These calculated values have been blurred a little, so none is exact.

For InP0.3125Sb0.6875/InSb on In0.8125Ga0.1875Sb(001) (remark: a layer has next to no gap), the approximate HSE06 with spin–orbit coupling conduction band lineup (InSb measured from InP0.3125Sb0.6875) is 0.39 eV.
The approximate HSE06 with spin–orbit coupling result for the conduction band lineup (MgS measured from Zn0.25Mg0.75S0.9375Te0.0625) of Zn0.25Mg0.75S0.9375Te0.0625/MgS on GaAs(001) is about 0.0 eV.
Property: conduction band lineup (GaAs measured from Al0.625Ga0.375As0.875P0.125); system: an Al0.625Ga0.375As0.875P0.125/GaAs heterostructure, pseudomorphic on GaAs(001); approximate HSE06 with spin–orbit coupling value: about -0.50 eV.
Turning to an AgNbO3/K0.5Na0.5TaO3 heterostructure, pseudomorphic on AgNbO3(001) (remark: this method failed a lab check: barrier for electrons), the approximate dielectric-dependent hybrid with spin–orbit coupling conduction band lineup (K0.5Na0.5TaO3 measured from AgNbO3) amounts to 0.9 eV.
For In0.6875Al0.3125As0.25P0.75/InP on InP(001), we find the approximate HSE06 with spin–orbit coupling conduction band lineup (InP measured from In0.6875Al0.3125As0.25P0.75) to be about -0.38 eV.
The predicted conduction band lineup (In0.4375Al0.5625P measured from GaAs0.9375P0.0625) for a GaAsP (P content 6.25%)/InAlP (In content 43.75%) heterostructure, pseudomorphic on GaAs(001), using approximate HSE06 with spin–orbit coupling, is -0.09 eV.
The entry for Ge/Si0.3125Ge0.65625Sn0.03125 on Ge(001) records the approximate HSE06 with spin–orbit coupling conduction band lineup (Si0.3125Ge0.65625Sn0.03125 measured from Ge) as about 0.04 eV.
If you need the conduction band lineup (InAs0.625P0.375 measured from InAs) for InAs/InAs0.625P0.375 on InP(001), approximate HSE06 with spin–orbit coupling gives about 0.0 eV.
The approximate HSE06 with spin–orbit coupling data give the conduction band lineup (GaSb measured from In0.5625Al0.4375As0.5Sb0.5) for In0.5625Al0.4375As0.5Sb0.5/GaSb on GaSb(001) as 0.30 eV.
Note on a GaSb/In0.6875Ga0.3125As0.375Sb0.625 heterostructure, pseudomorphic on GaSb(001): conduction band lineup (In0.6875Ga0.3125As0.375Sb0.625 measured from GaSb) with approximate HSE06 with spin–orbit coupling is -0.5 eV.
Turning to an In0.4375Al0.5625As0.875P0.125/MgS0.5625Se0.125Te0.3125 heterostructure, pseudomorphic on InP(110) (remark: this method failed a lab check: barrier for electrons), the approximate HSE06 with spin–orbit coupling conduction band lineup (MgS0.5625Se0.125Te0.3125 measured from In0.4375Al0.5625As0.875P0.125) amounts to 0.2 eV.
According to approximate dielectric-dependent hybrid with spin–orbit coupling, the conduction band lineup (LaInO3 measured from La0.5Y0.5InO3) for a La0.5Y0.5InO3/LaInO3 heterostructure, pseudomorphic on LaInO3(001) (remark: this method failed a lab check: barrier for electrons) equals about 0.2 eV.
The value we adopt for the approximate HSE06 with spin–orbit coupling conduction band lineup (Al0.5625Ga0.4375As0.625P0.375 measured from GaAs) of a GaAs/Al0.5625Ga0.4375As0.625P0.375 heterostructure, pseudomorphic on GaAs(001) is about 0.06 eV.
The predicted conduction band lineup (AlAs0.625P0.375 measured from In0.25Al0.0625Ga0.6875P) for an In0.25Al0.0625Ga0.6875P/AlAsP (P content 37.5%) heterostructure, pseudomorphic on GaP0.9375Sb0.0625(001), using approximate HSE06 with spin–orbit coupling, is -0.10 eV.
In the approximate HSE06 with spin–orbit coupling description of an InGaAs (In content 18.75%)/Al0.375Ga0.625As0.9375Sb0.0625 heterostructure, pseudomorphic on GaAs(001), the conduction band lineup (Al0.375Ga0.625As0.9375Sb0.0625 measured from In0.1875Ga0.8125As) is 0.4 eV.
The value we adopt for the approximate dielectric-dependent hybrid with spin–orbit coupling conduction band lineup (CaGeO3 measured from PbGeO3) of a PbGeO3/CaGeO3 heterostructure, pseudomorphic on CaGeO3(001) (remark: this method failed a lab check: barrier for electrons) is about 1.9 eV.
